| formula | space group | method | remark | result |
|---|---|---|---|---|
| Sr2NCu3Ge4 | P-4m2 | ML-r²SCAN | - | bulk modulus 83 GPa |
| glassy Al0.87Ti0.13Ox | - | ML-r2SCAN+rVV10 | a learned potential made the glass | Young's modulus 159 GPa |